Estimates for ideal, clean interfaces

{"formula": "P4/mmm MnPd(110) on Cmc21 BaZnF4(110)", "xc": "surrogate r2SCAN+rVV10", "remark": "this method failed a lab check: work of separation", "work of separation (WoS) [J/m^2]": 1}
{"formula": "ZrAl₃(001) [I4/mmm]/Pt₂Si(100) [I4/mmm] stack", "xc": "surrogate r2SCAN+rVV10", "work of separation (WoS) [J/m^2]": 3.6}
{"formula": "Pt₂B(0001) [P6₃/mmc]/Na₃Sb(0001) [P6₃/mmc] stack", "xc": "surrogate r2SCAN+rVV10", "remark": "this method failed a lab check: work of separation", "work of separation (WoS) [J/m^2]": 1.6}
{"formula": "Gd₂BiO₂(103) [I4/mmm]/RbLuS₂(10-14) [R-3m] stack", "xc": "surrogate r2SCAN+rVV10", "remark": "this method failed a lab check: work of separation", "work of separation (WoS) [J/m^2]": 1}
{"formula": "Pm-3m NbRh3(100) on Pa-3 PdAs2(110)", "xc": "surrogate r2SCAN+rVV10", "work of separation (WoS) [J/m^2]": 3.2}
{"formula": "YB₂(10-11) [P6/mmm]/Ir(111) [Fm-3m] stack", "xc": "surrogate r2SCAN+rVV10", "work of separation (WoS) [J/m^2]": 4.1}
{"formula": "CdZnTe₂(112) [P-4m2] [zincblende (110)]/CaCN₂(01-12) [R-3m] stack", "xc": "surrogate r2SCAN+rVV10", "work of separation (WoS) [J/m^2]": 0.4}
{"formula": "Zr₅Te₆(10-10) [P-3m1]/Ti₂AlN(0001) [P6₃/mmc] stack", "xc": "surrogate r2SCAN+rVV10", "work of separation (WoS) [J/m^2]": 2.8}
{"formula": "TiAl(001) [P4/mmm]/BaNb₂O₆(021) [C222₁] stack", "xc": "surrogate r2SCAN+rVV10", "remark": "this method failed a lab check: work of separation", "work of separation (WoS) [J/m^2]": 1.4}
{"formula": "NbN(10-11) [P-6m2]/Nb₅Te₄(110) [I4/m] stack", "xc": "surrogate r2SCAN+rVV10", "work of separation (WoS) [J/m^2]": 1.9}
{"formula": "ThIr₅(0001) [P6/mmm]/MoS₂(0001) [P6₃/mmc] stack", "xc": "surrogate r2SCAN+rVV10", "remark": "this method failed a lab check: work of separation", "work of separation (WoS) [J/m^2]": 2.2}
{"formula": "CuInSe₂(103) [I-42d]/Ba₃As₂O₈(01-15) [R-3m] stack", "xc": "surrogate r2SCAN+rVV10", "work of separation (WoS) [J/m^2]": 1}
{"formula": "P-3m1 NiTe2(0001) on I41/amd ScVO4(101)", "xc": "surrogate r2SCAN+rVV10", "remark": "this method failed a lab check: work of separation", "work of separation (WoS) [J/m^2]": 0.4}
{"formula": "B-terminated aluminium diboride-type AlB₂(0001) covered by Nb(110)", "xc": "surrogate r2SCAN+rVV10", "remark": "this method has passed no lab check, and failed one on pairs that react", "interfacial cleavage energy [J/m^2]": 5.1}
{"formula": "NiSi₂(111) [Fm-3m]/Sn(101) [I4₁/amd] stack", "xc": "surrogate r2SCAN+rVV10", "work of separation (WoS) [J/m^2]": 1.4}
{"formula": "Fm-3m Ni(100) on I-42m Cu2CdSnS4(001)", "xc": "surrogate r2SCAN+rVV10", "remark": "this method failed a lab check: work of separation", "work of separation (WoS) [J/m^2]": 2.5}
{"formula": "TiSi(110) [Pnma]/TaNi₃(010) [Pmmn] stack", "xc": "surrogate r2SCAN+rVV10", "work of separation (WoS) [J/m^2]": 4.4}
{"formula": "P6/mmm NbAu2(10-10) on Cmce KO(111)", "xc": "surrogate r2SCAN+rVV10", "remark": "this method failed a lab check: work of separation", "work of separation (WoS) [J/m^2]": 3.6}
{"formula": "TaB₂(0001) [P6/mmm]/Y₅Si₃(0001) [P6₃/mcm] stack", "xc": "surrogate r2SCAN+rVV10", "work of separation (WoS) [J/m^2]": 3.7}
{"formula": "TaB(001) [Cmcm]/Rb₂CaH₄(001) [I4/mmm] stack", "xc": "surrogate r2SCAN+rVV10", "remark": "this method failed a lab check: work of separation", "work of separation (WoS) [J/m^2]": 1.1}
{"formula": "C2/m Ni3Sn4(100) on C2221 BaNb2O6(010)", "xc": "surrogate r2SCAN+rVV10", "remark": "this method failed a lab check: work of separation", "work of separation (WoS) [J/m^2]": 1}
{"formula": "Mg(10-11) [P6₃/mmc]/MgH₂(100) [P4₂/mnm] stack", "xc": "surrogate r2SCAN+rVV10", "remark": "this method failed a lab check: work of separation", "work of separation (WoS) [J/m^2]": 0.7}
{"formula": "Pd(100) [Fm-3m]/TaNi₂(110) [I4/mmm] stack", "xc": "surrogate r2SCAN+rVV10", "work of separation (WoS) [J/m^2]": 4.8}
{"formula": "LaZn(100) [Pm-3m]/Ni₂B(211) [I4/mcm] stack", "xc": "surrogate r2SCAN+rVV10", "work of separation (WoS) [J/m^2]": 3.6}